Estimates, from a fitted model

# ML-estimated heat of formation [eV/atom]; ML-estimated bulk modulus B [GPa]; ML-estimated room-temperature thermal conductivity [W/(cm K)]
Ag2Tl: 0.04, 65, 0.53
Ce0.8La0.2O1.885 (Fm-3m): -3.80, 185, 0.067
CeCl6Cs2Li: -2.49, 21.4, 0.0070
Fe2Pb9: 0.08, 44.4, 0.079
Sb0.5Au0.5Cl3: -0.67, 10.4, 0.008
PRe: -0.38, 239, 0.24
CuHgO2: -0.61, 71, 0.044
Br2Cl5FeNb: -1.20, 14.1, 0.009